{"compound": "Ir(100)/MoSSe monolayer (Se side down) junction", "method": "ML-r2SCAN+rVV10", "unrelaxed interfacial cleavage energy [J m-2]": 1.59}
{"compound": "monolayer MoSi2N4 on Td-MoTe2", "method": "ML-r2SCAN+rVV10", "unrelaxed interfacial cleavage energy [J m-2]": 0.27}
{"compound": "Cd(10-10)/SnSe monolayer junction", "method": "ML-r2SCAN+rVV10", "unrelaxed interfacial cleavage energy [J m-2]": 0.56}
{"compound": "HfTe2/SnSe2 monolayer junction", "method": "ML-r2SCAN+rVV10", "unrelaxed interfacial cleavage energy [J m-2]": 0.22}
{"compound": "Cu(111)/GaS monolayer junction", "method": "ML-r2SCAN+rVV10", "unrelaxed interfacial cleavage energy [J m-2]": 0.61}
{"compound": "ZrC(100)/PtSe2 monolayer junction", "method": "ML-r2SCAN+rVV10", "unrelaxed interfacial cleavage energy [J m-2]": 0.78}
{"compound": "Cd(0001)/ZrSe2 monolayer junction", "method": "ML-r2SCAN+rVV10", "unrelaxed interfacial cleavage energy [J m-2]": 0.58}
{"compound": "W(110)/PdS2 monolayer junction", "method": "ML-r2SCAN+rVV10", "unrelaxed interfacial cleavage energy [J m-2]": 4.94}
{"compound": "ZrSiTe/ZrS3 monolayer junction", "method": "ML-r2SCAN+rVV10", "unrelaxed interfacial cleavage energy [J m-2]": 0.28}
{"compound": "AuAl2(111)/SnSe2 monolayer junction", "method": "ML-r2SCAN+rVV10", "unrelaxed interfacial cleavage energy [J m-2]": 2.40}
{"compound": "Ta(110)/ZrS3 monolayer junction", "method": "ML-r2SCAN+rVV10", "unrelaxed interfacial cleavage energy [J m-2]": 5.96}
{"compound": "monolayer PtS2 on AuIn2(111)", "method": "ML-r2SCAN+rVV10", "unrelaxed interfacial cleavage energy [J m-2]": 0.61}
{"compound": "Cu3Au(111)/WSSe monolayer (S side down) junction", "method": "ML-r2SCAN+rVV10", "unrelaxed interfacial cleavage energy [J m-2]": 0.72}
{"compound": "Rh(110)/WSSe monolayer (S side down) junction", "method": "ML-r2SCAN+rVV10", "unrelaxed interfacial cleavage energy [J m-2]": 1.63}
{"compound": "VS2/WSe2 monolayer junction", "method": "ML-r2SCAN+rVV10", "unrelaxed interfacial cleavage energy [J m-2]": 0.35}
{"compound": "TaC(100)/BiOBr monolayer junction", "method": "ML-r2SCAN+rVV10", "unrelaxed interfacial cleavage energy [J m-2]": 0.47}
{"compound": "Cd(0001)/PtSe2 monolayer junction", "method": "ML-r2SCAN+rVV10", "unrelaxed interfacial cleavage energy [J m-2]": 0.57}
{"compound": "monolayer MoSSe (S side down) on AuAl2(111)", "method": "ML-r2SCAN+rVV10", "unrelaxed interfacial cleavage energy [J m-2]": 0.76}
{"compound": "monolayer ZrS2 on NbSe2", "method": "ML-r2SCAN+rVV10", "unrelaxed interfacial cleavage energy [J m-2]": 0.25}
{"compound": "HfN(100)/GaS monolayer junction", "method": "ML-r2SCAN+rVV10", "unrelaxed interfacial cleavage energy [J m-2]": 1.91}
{"compound": "monolayer SnS on Ca2N", "method": "ML-r2SCAN+rVV10", "unrelaxed interfacial cleavage energy [J m-2]": 2.32}
{"compound": "Pd(111)/PtSe2 monolayer junction", "method": "ML-r2SCAN+rVV10", "unrelaxed interfacial cleavage energy [J m-2]": 1.69}
{"compound": "TiS2/PtTe2 monolayer junction", "method": "ML-r2SCAN+rVV10", "unrelaxed interfacial cleavage energy [J m-2]": 0.31}
{"compound": "Fe(110)/α-In2Se3 monolayer (octahedral In down) junction", "method": "ML-r2SCAN+rVV10", "unrelaxed interfacial cleavage energy [J m-2]": 3.93}
{"compound": "Pd(110)/BiOI monolayer junction", "method": "ML-r2SCAN+rVV10", "unrelaxed interfacial cleavage energy [J m-2]": 1.08}
{"compound": "monolayer WSi2N4 on TiS2", "method": "ML-r2SCAN+rVV10", "unrelaxed interfacial cleavage energy [J m-2]": 0.30}
{"compound": "monolayer ZrS2 on Ni(100)", "method": "ML-r2SCAN+rVV10", "unrelaxed interfacial cleavage energy [J m-2]": 2.08}
{"compound": "ZrSiS/α-In2Se3 monolayer (octahedral In down) junction", "method": "ML-r2SCAN+rVV10", "unrelaxed interfacial cleavage energy [J m-2]": 0.33}
{"compound": "Sb(0001)/Bi2Te3 monolayer junction", "method": "ML-r2SCAN+rVV10", "unrelaxed interfacial cleavage energy [J m-2]": 0.29}
{"compound": "RuO2(110)/MoSe2 monolayer junction", "method": "ML-r2SCAN+rVV10", "unrelaxed interfacial cleavage energy [J m-2]": 0.42}
{"compound": "Pb(111)/MoSe2 monolayer junction", "method": "ML-r2SCAN+rVV10", "unrelaxed interfacial cleavage energy [J m-2]": 0.43}
{"compound": "monolayer ZrNCl on Hf(0001)", "method": "ML-r2SCAN+rVV10", "unrelaxed interfacial cleavage energy [J m-2]": 1.07}